Estimated by a model fitted to DFT

Q: What does ML-HSE06 hybrid DFT give for a vacancy of Hf next to interstitial N in HfO2 in Pca21 (remark: shallow levels aren't counted)?
A: The transition level above valence band (-3/-5) is 3.94 eV.